Estimates, from a fitted model

Columns: ML-estimated linear thermal expansion coefficient [10⁻⁶/K]; ML-estimated melting point [K]; ML-estimated coefficient of thermal conductivity [W/(m K)]
Sr₄ErB₃O₁₀ is 9.7 1800 1.6
Eu₆Cr₂₃ is 13.8 1500 6.2
Cs₂Mg₂Mo₃O₁₂ is 18.7 1200 1.6
K₂₄Ge₁₃₆ is 14.7 780 9
NaSb₄ is 19.8 630 4.6
AgCoS₂ (No. 122) is 8.5 1200 3.3
Ti3Fe2Pd3F24 is 16.3 850 2.1
Fe₄Ti₃O₁₂ is 8.6 1800 5.8
Mg4EuB3O10 is 7.0 1700 5.4
P2PdS4 is 16.9 740 3.8
Mn3Fe2O6 is 9.4 1700 6.9
MgO₅Zr₂ is 7.8 2300 6.1
K3Sr2GdO7 is 20.6 1500 1.6
Sn(ZnC)₂ (No. 224) is 12.6 1100 14
SrCoAgSb₂ is 17.3 1200 14
Na₀.₉₄Ti₀.₆Ni₀.₄O₂ is 13.2 1600 3.1
PHS is 24.4 410 4.3
CuCdS₂ is 7.8 1200 4.1
CsNa₂DyO₃ (No. 59) is 20.1 1300 1.2
Li₁₈Co₅CuO₁₆ is 17.0 1300 3.9
LiSc₃F₁₀ is 8.2 1300 3.7
Ti2.1Hf0.9GeC2 is 8.1 2600 29
Ir₀.₇₅Co₀.₂₅ is 8.4 2100 69